Compound; Symmetry; System; Theory; Remark; Result
Y2ThSnP2Se11; P-1; -; ML-r2SCAN+rVV10; -; hole density of states mass 3.23 m_e
Au3 Mo4 Ni1; R3̄m; -; ML-r²SCAN; probably metallic, and in good metals electrons carry most of the heat; minimum lattice thermal conductivity 0.762 W/(m K)
amorphous Si69Mg31 oxynitride with 43% N; -; -; ML-r2SCAN+rVV10; a learned potential made the glass; mean coordination of the cations 4.21
Co1 Ru1 Ta1 Zn1; F4̄3m; -; ML-r²SCAN; -; Debye temperature 403 K
Al1 Pd3 Ti4; Im3̄m; -; ML-r²SCAN; -; estimated band gap with spin-orbit coupling 0.00 eV
Ra1 Se4 Y2; Pnma; -; ML-r²SCAN; -; hole polaron binding 56 meV
orthorhombic Ag₃Sn(100)/orthorhombic LaYO₃(100) junction; -; -; ML-r2SCAN+rVV10; -; shortest distance across 2.16 Å
PdSb3; Cmce; neutral Sb vacancy; ML-PBEsol; -; change of the net moment by a vacancy -0.002 μB